Within ML-r²SCAN, amorphous 55La2O3-25.2Y2O3-10.8TeO2-9ZrO2 (mol%) (remark: a learned potential made the glass) is found to have a zero-frequency dielectric constant of 24.
amorphous 52ZrO2-48SiO2 (mol%) was studied in ML-r²SCAN (remark: a learned potential made the glass), where its zero-frequency dielectric constant equals 11.
Within ML-r²SCAN, a-B37H63 (mass density 2.168 g cm⁻³) (remark: a learned potential made the glass) is found to have a zero-frequency dielectric constant of 8.
Within ML-r²SCAN, a-B0.4Al0.31Ca0.29O1.218N0.092 (remark: a learned potential made the glass) is found to have a zero-frequency dielectric constant of 8.
Within ML-r²SCAN, amorphous 40.1Lu2O3-35SiO2-19TiO2-5.8Bi2O3 (mol%) (remark: a learned potential made the glass) is found to have a zero-frequency dielectric constant of 14.
a-W29Sb29S42 was studied in ML-r²SCAN (remark: a learned potential made the glass), where its zero-frequency dielectric constant equals 20.
Within ML-r²SCAN, a-Nb48Ga21Se27Te4 (remark: a learned potential made the glass) is found to have a zero-frequency dielectric constant of 18.
Within ML-r²SCAN, a-Ge36Se43Te21 (remark: a learned potential made the glass) is found to have a zero-frequency dielectric constant of 14.